Surrogate-model predictions

ZnO, Ni on interstitial sites, q = 0, wurtzite by ML-HSE06 → migration enthalpy 0.71 eV